Properties predicted by machine learning for real and hypothetical materials (not simulated directly).

ML-r2SCAN, quasi-harmonic to first order gives the Sc-Rh-Pt compound Sc₃RhPt₂ (space group Cmmm, orthorhombic) an average linear CTE at room temperature (r2SCAN) of 11 ppm/K.
ML-r²SCAN predicts that SrLa₃NdSn₂O₁₁ (space group R3m, rhombohedral) has a bulk elastic modulus of 143 GPa.
ML-r²SCAN predicts that the Lu-Ni-Al compound Lu₃Ni₈Al (space group P6₃/mmc, hexagonal) has an E_f of -0.5 eV per atom.
ML-r²SCAN gives ordered Zn₀.₅Mg₀.₅Te (space group P4̄m2, tetragonal) (temperature: 300) an isotopically pure average lattice thermal conductivity at room temperature (r2SCAN, BTE) of 13 W m⁻¹ K⁻¹.
ML-r²SCAN gives Sr2IrIn (space group Im-3m) a bulk resistivity at room temperature of 37 μΩ·cm.
ML-r²SCAN gives ScB2 on InP(001) an interfacial energy γ of 0.7 J/m^2.
ML-r²SCAN predicts that Cu₃VO₄ (copper vanadium oxide) (space group C2/c, monoclinic) (at 300 K) has a lattice contribution to thermal conductivity in the isotopically pure limit of 2.5 W m⁻¹ K⁻¹.
ML-r²SCAN predicts that a film of CaIn on a-HfO₂ (remark: a learned potential made the glass; this method failed a lab check) has an effective metal work function of 3.3 eV.
ML-HSE06 gives N on Te's site in Cu2CdGeTeSe3 (space group Cm) (remark: further charges may be stable) an acceptor ionization energy (-1/0) of 0.0 eV.
ML-r2SCAN with HSE06 band edges gives TaIr on top of Ga₂AsP (110) (remark: this method failed a lab check) an electron injection barrier of 0.9 eV.
ML-G0W0 with spin-orbit coupling predicts that K2SnSb2Se6 (space group P-3) has an estimated VBM–CBM gap of 1.6 eV.
ML-r2SCAN+U predicts that InBi₂RhO₆ (indium bismuth rhodium oxide) (space group C2/m, monoclinic) (at 300 K) has a lattice contribution to thermal conductivity in the isotopically pure limit of 4 W m⁻¹ K⁻¹.
ML-r²SCAN predicts that the Y₃N₂Te (101̄1) surface (space group P6₃/mmc, hexagonal) has a H adsorption energy (r2SCAN) of -1.2 eV.
ML-r2SCAN with hybrid band edges gives an a-Zr₀.₉Ta₀.₁O₂.₀₅/gallium nitride gate stack (remark: a learned potential made the glass; this method failed a lab check) a conduction band offset (CBO, barrier for electrons) of 1.3 eV.
ML-r2SCAN+U and HSE06 predicts that ZnVOF₄ (space group Fdd2, orthorhombic) has an ion-clamped dielectric constant of 2.7.
ML-r2SCAN+rVV10 with HSE06 band edges gives cubic carbon (100) on a zircon-type NbBO₄ (100) substrate a valence band step from NbBO₄ to C of 2.5 eV.